Values estimated by a neural network for materials that may not exist (not simulated directly)

compound	functional	remark	result
Hg0.3125Zn0.4375Mg0.25S/In0.0625Ga0.9375As on Ge(110)	ML-HSE06 + SOC	this method failed a lab check	valence band offset ΔEv (positive if lower in In₀.₀₆₂₅Ga₀.₉₃₇₅As) -1.4 eV
InP/Cd0.4375Mg0.5625S0.4375Se0.5625 on GaSb(001)	ML-HSE06 + SOC	this method failed a lab check	valence band offset ΔEv (positive if lower in Cd₀.₄₃₇₅Mg₀.₅₆₂₅S₀.₄₃₇₅Se₀.₅₆₂₅) 1.0 eV
ZnS0.5625Te0.4375/Sn on GaAs(001)	ML-HSE06 + SOC	this method failed a lab check	valence band offset ΔEv (positive if lower in Sn) -1.1 eV
Hg0.25Zn0.75S0.125Te0.875/AlSb on Si(110)	ML-HSE06 + SOC	this method failed a lab check	valence band offset ΔEv (positive if lower in AlSb) -0.3 eV
In0.1875Ga0.8125As/Al0.875Ga0.125As on GaAs(001)	ML-HSE06 + SOC	this method failed a lab check	valence band offset ΔEv (positive if lower in Al₀.₈₇₅Ga₀.₁₂₅As) 0.6 eV
Mg₀.₄₃₇₅Cd₀.₅₆₂₅Te/CdTe interface on CdTe(001)	ML-HSE06 + SOC	this method failed a lab check	valence band offset ΔEv (positive if lower in CdTe) -0.3 eV
Ga₀.₇₅In₀.₂₅Sb/Al₀.₈₇₅In₀.₁₂₅Sb interface on Al₀.₅₆₂₅Ga₀.₄₃₇₅Sb(110)	ML-HSE06 + SOC	this method failed a lab check	valence band offset ΔEv (positive if lower in In₀.₁₂₅Al₀.₈₇₅Sb) 0.4 eV
InAs/In₀.₈₇₅Ga₀.₁₂₅As₀.₃₇₅P₀.₆₂₅ interface on Al₀.₁₈₇₅Ga₀.₈₁₂₅As(110)	ML-HSE06 + SOC	this method failed a lab check	valence band offset ΔEv (positive if lower in In₀.₈₇₅Ga₀.₁₂₅As₀.₃₇₅P₀.₆₂₅) 0.4 eV